B₃Hf₉La₂Si₄Zr₃ in P2₁/c by ML-r²SCAN → modulus of elasticity in shear 73 GPa
Te₆₆As₂₆Se₈ glass by ML-r2SCAN+rVV10 (remark: a learned potential made the glass) → density ρ 5.42 g/cm3
Bi₂EuS₄ in Pnma, Nb substituting for Eu (NbEu) by ML-DD-RSH-CAM (remark: further charges may be stable) → (0/1−) thermodynamic transition level above the valence band edge 1.62 eV
Ca₂Cd₂Hf₅O₁₄ in P3̄m1 by ML-r²SCAN → estimated Eg 3.33 eV
YAu2(SO4)4 in C2/m by ML-r2SCAN and HSE06 → electronic contribution to the dielectric constant 3.09
Sr4NiO5 in P4/m by ML-r2SCAN+U → effective mass of electrons 8.3 m_e
Co₂Ir in C2/m by ML-r²SCAN → Drude plasma energy ħΩ_p 5.19 eV
(102) MoO₆Y₂ surface in I4̄2m, from the bulk band edges by ML-HSE → IP 7.80 eV
non-crystalline Al₅₆Y₂₆Ti₁₈ by ML-r²SCAN (remark: a learned potential made the glass) → density ρ 3.84 g/cm3
O₂TlTm in R3̄m by ML-HSE → electronic contribution to the dielectric constant 5.68
C₈H₂₄Ta₆NiO₄ in P1̄ by ML-r2SCAN+rVV10 → heat of formation -0.51 eV atom⁻¹
In₀.₅₆₂₅Ga₀.₄₃₇₅As₀.₅P₀.₅/Al₀.₅₆₂₅Ga₀.₄₃₇₅As₀.₄₃₇₅Sb₀.₅₆₂₅ heterojunction on a (001) GaAs substrate by ML-HSE06 + spin-orbit coupling (remark: this method failed a lab check) → conduction band offset (Al₀.₅₆₂₅Ga₀.₄₃₇₅As₀.₄₃₇₅Sb₀.₅₆₂₅ relative to In₀.₅₆₂₅Ga₀.₄₃₇₅As₀.₅P₀.₅) 0.38 eV
GeS2 in I41/acd, Ga on Ge's site by ML-HSE (remark: further charges may be stable) → (0/1−) thermodynamic transition level above the valence band edge 0.68 eV
(102) AgSe₉Te₂V₂Y₁₀ surface in I4̄2m by ML-r2SCAN+rVV10 → work function φ 3.11 eV
In in Fm3̄m, dilute limit of Si doping by ML-r²SCAN → solution enthalpy referenced to the pure solute element 1.23 eV
PdSb/InGaP₂(110) by ML-r²SCAN → interfacial energy 0.63 J m-2
In₃KS₅ in C2/m by ML-r2SCAN+rVV10 → direction-averaged phonon thermal conductivity of the isotopically pure crystal at 300 K from the Boltzmann transport equation with r2SCAN 0.84 W/mK
Ca3Cd2PdF12 in P2/c by ML-HSE → electronic contribution to the dielectric constant 2.35
crystalline Mo3WC4 on amorphous HfSiO4 with 4.5 O/nm² between them by ML-r²SCAN (remark: a learned potential made the glass; this method failed a lab check) → EWF 4.67 eV
Ac36CrMo5O72 in P-1 by ML-HSE → estimated Eg 2.19 eV
CuAl/Si(111), with interfacial La by ML-r2SCAN with HSE06 band edges (remark: this method failed a lab check) → electron Schottky barrier 0.40 eV
amorphous SiO₂/HfO₂ with a mixed-oxide dipole layer (50% Nd, 50% Li, 3.6×10¹⁴ cations/cm²) by ML-r²SCAN (remark: a learned potential made the glass; this method failed a lab check; the HfO2 is largely crystalline) → ΔVT -0.751 V
La(001)/AlF₃(112̄0) stack by ML-r2SCAN+rVV10 with HSE06 band edges → electron Schottky barrier 2.22 eV
Ge₃Ni₂Sr₂Ti₇ in P4/nmm by ML-r²SCAN → Drude plasma energy ħΩ_p 2.17 eV